Surrogate-model predictions

We ran ML-RPBE on the (011) PdSi surface (Pnma, #62) and found that its energy of carbon adsorption with the revised Perdew–Burke–Ernzerhof (RPBE) functional is 3.38 eV.

When the (111) surface of CaBi2ZrS6 (P2/c) is calculated with an ML model of the study of adsorption in HSE06+D4 (starting from r2SCAN+rVV10's structures), the energy of adsorption of CO from the D4-corrected HSE06 hybrid functional is -0.52 eV.

We ran ML-BEEF-vdW, on RPBE's structures on the (011) Pb₂Hf surface (Fddd, #70) and found that its ΔE_ads of N* (DFT, BEEF-vdW) is -1.44 eV.

We ran an ML model of the study of adsorption in HSE06+D4 (starting from r2SCAN's structures) on the (001) surface of Li4MgSeO6 (C2) and found that its energy of adsorption of H₂O from the D4-corrected HSE06 hybrid functional is -1.12 eV.

When the (100) Mg₈SPd₈Sn₁₀ surface (I4̄m2, #119) is calculated with ML-RPBE, the energy of sulfur adsorption with the revised Perdew–Burke–Ernzerhof (RPBE) functional is -1.02 eV.

We ran ML-DFT (r2SCAN) on the (100) surface of Sr3CrO5 (I4/mcm) and found that its E_ad of S using r²SCAN is -1.50 eV.

We ran ML-RPBE on the (1̄12) SnMn₂BiO₆ surface (P1, #1) and found that its energy of hydrogen adsorption with the revised Perdew–Burke–Ernzerhof (RPBE) functional is -0.65 eV.

We ran ML-RPBE on the (111) Zn₄Mo surface (P2₁/c, #14) and found that its energy of hydrogen adsorption with the revised Perdew–Burke–Ernzerhof (RPBE) functional is -0.45 eV.